Estimates, from a fitted model

# ML-estimated Vickers hardness [HV]; ML-estimated melting temperature [K]
ErPPd: 528 1880
PrYb2TaO7: 1050 2427
YCo₄Ni: 457 1562
Ti₁.₀₈Nb₀.₉Cr₃.₂₁₆Fe₀.₈₀₄: 934 1736
Pr3CoSi2: 499 1427
Bi₂NiSe₄ (Fd-3m, cubic): 135 1021
Ti0.1Zr0.9C0.96: 2750 3444
Cd₀.₀₆Mg₀.₉₄O: 873 2574
La1.94Ho1.06NbO7: 711 2289
HfPd₅: 372 1829
Fe₀.₉₄Ni₀.₀₆As: 631 1248
Gd₁₄WO₂₄: 773 2390
La₀.₄₂Ho₂.₅₈NbO₇: 889 2307
Nb₀.₄₅Zr₀.₅₅B₂: 2088 3336
In₀.₉Pd₀.₁: 98 513
NaS₀.₆Se₀.₄O₂: 181 742